Surrogate-model predictions

crystal; symmetry; system; method; remark; result
monoclinic HfO2; -; diffusion of interstitial Co, charge state +1; estimated HSE06 hybrid DFT; -; migration barrier 2.98 eV
fcc Rh; -; diffusion of interstitial He; ML-predicted r2SCAN meta-GGA; -; migration barrier 0.29 eV
hexagonal La2O3; P-3m1; interstitial Cu next to interstitial O; ML-HSE06 hybrid DFT; -; pair binding energy for (Cu_i–O_i)³⁺ from Cu_i²⁺ + O_i⁺ (positive if bound) 0.14 eV
diamond-cubic Ge; Fd-3m; S on Ge's site next to Te on Ge's site; ML-predicted HSE06 hybrid DFT; -; pair binding energy for (S_Ge–Te_Ge)⁰ from S_Ge⁰ + Te_Ge²⁺ + 2 e⁻ (positive if bound) 1.67 eV
zinc-blende InP; -; C–vacancy pair moving on the P sublattice, charge state 0; surrogate r2SCAN meta-GGA; -; migration barrier 2.22 eV
monoclinic ZrO2; -; K at an interstitial site neighboring K at an interstitial site (K_i–K_i); surrogate HSE06 hybrid DFT; -; pair binding energy for (K_i–K_i)⁰ from K_i⁻ + K_i⁺ (positive if bound) 0.52 eV
bcc Mo; -; H–vacancy pair moving on the Mo sublattice; estimated r2SCAN meta-GGA; -; migration barrier 0.95 eV
zincite (ZnO); -; Li dopant on a Zn site neighboring Ni at an interstitial site (Li_Zn–Ni_i); ML-HSE06 hybrid DFT; -; pair binding energy for neutral defects (positive if bound) 3.26 eV
4H-SiC; -; As dopant on a C site neighboring a Be dopant on a C site (AsC–BeC); estimated HSE06 hybrid DFT; shallow levels aren't counted; E(0/+) - E_VBM 0.74 eV
quartz (SiO2); P3_221, #154; N dopant on an O site neighboring a vacancy on the Si sublattice (NO–VSi); surrogate HSE06 hybrid DFT; -; pair binding energy for (N_O–V_Si)⁺ from N_O⁺ + V_Si⁰ (positive if bound) 4.84 eV
bixbyite In2O3; Ia-3, #206; Br dopant on an O site neighboring a F dopant on an O site (BrO–FO); estimated HSE06 hybrid DFT; shallow levels aren't counted; E(2+/4+) - E_VBM 0.08 eV
beta-Ga2O3; -; Lu dopant on a Ga site neighboring a Ti dopant on a Ga site (LuGa–TiGa); ML-HSE06 hybrid DFT; -; pair binding energy for (Lu_Ga–Ti_Ga)⁺ from Lu_Ga⁰ + Ti_Ga⁺ (positive if bound) 0.11 eV
zinc-blende BN; -; Ba dopant on a B site neighboring an In dopant on a B site (BaB–InB); surrogate HSE06 hybrid DFT; -; pair binding energy for (Ba_B–In_B)⁰ from Ba_B⁰ + In_B⁰ (positive if bound) 0.5 eV
wurtzite AlN; P6_3mc, #186; As dopant on a N site neighboring a Li dopant on an Al site (AsN–LiAl); estimated HSE06 hybrid DFT; shallow levels aren't counted; E(2-/-) - E_VBM 3.18 eV
fluorite-type CaF2; -; S–vacancy pair moving on the F sublattice, charge state 0; estimated r2SCAN meta-GGA; -; migration barrier 1.81 eV
ZnSe; F-43m; W migration by the vacancy mechanism, zinc-blende, on Zn's site, paired with a vacancy of Zn, charge -2; estimated r2SCAN meta-GGA; -; migration barrier 1.79 eV
GaAs; -; arsenic-site bromine complexed with arsenic-site oxygen; surrogate HSE06 hybrid DFT; -; pair binding energy for (Br_As–O_As)⁺ from Br_As²⁺ + O_As⁻ (positive if bound) 1.19 eV
rhombohedral AlLaO3; R-3c, #167; Cd dopant on a La site neighboring a Ta dopant on an Al site (CdLa–TaAl); ML-predicted HSE06 hybrid DFT; shallow levels aren't counted; E(0/+) - E_VBM 4.61 eV
2H-WS2; -; Re dopant on a W site neighboring a Ti dopant on a W site (ReW–TiW); estimated HSE06 hybrid DFT; -; pair binding energy for neutral defects (positive if bound) 1.44 eV
beta-Si3N4; P63/m; Cd on Si's site next to a vacancy of N; surrogate HSE06 hybrid DFT; shallow levels aren't counted; E(3-/2-) - E_VBM 4.79 eV
wurtzite GaN; P63mc; Y on Ga's site next to Y on Ga's site; estimated HSE06 hybrid DFT; -; pair binding energy for (Y_Ga–Y_Ga)⁰ from Y_Ga⁰ + Y_Ga⁰ (positive if bound) -0.11 eV
diamond cubic Si; -; S at a substitutional site neighboring Cu at an interstitial site (S_Si–Cu_i); estimated HSE06 hybrid DFT; -; pair binding energy for (S_Si–Cu_i)⁺ from S_Si⁰ + Cu_i⁺ (positive if bound) 0.94 eV
diamond (C); -; Ge at a substitutional site neighboring Cl at an interstitial site (Ge_C–Cl_i); ML-HSE06 hybrid DFT; shallow levels aren't counted; E(-/0) - E_VBM 4.17 eV
zinc-blende ZnTe; -; La–vacancy pair moving on the Zn sublattice, charge state -1; ML-estimated HSE06 hybrid DFT; -; migration barrier 1.65 eV